Surrogate-model predictions

cubic BaF2(111)/tetragonal SnO(001) interface | ML-estimated r2SCAN+rVV10 | work of separation per unit area 0.3 J/m²